Predictions of a model fitted to DFT for possibly hypothetical materials (not first-principles results).

| compound | symmetry | functional | polaron binding energy E<sub>p</sub> (holes) [meV] |
|---|---|---|---|
| Li<sub>2</sub>GaSb<sub>5</sub>O<sub>10</sub> | C2/c | ML-r²SCAN | 237 |
| Mg5ZnS6 | C2/m | ML-r²SCAN | 113 |
| ZnAu<sub>2</sub>GeS<sub>4</sub> | P-4 | ML-r²SCAN | 20.7 |
| Ta<sub>4</sub>Ir<sub>5</sub>P<sub>5</sub> | I-4 | ML-r²SCAN | 14.6 |
| Cu<sub>2</sub>InAlSe<sub>4</sub> | I-42m | ML-r2SCAN+rVV10 and r2SCAN | 13.3 |
| LaYSe<sub>3</sub> | Cmcm | ML-r2SCAN+rVV10 and r2SCAN | 37 |
| BaCa5Sb2As2 | Pm | ML-r2SCAN+rVV10 and r2SCAN | 27.0 |
| Be<sub>4</sub>Cd<sub>2</sub>In<sub>6</sub>Te<sub>9</sub>S<sub>3</sub> | C2 | ML-r2SCAN+rVV10 and r2SCAN | 17.6 |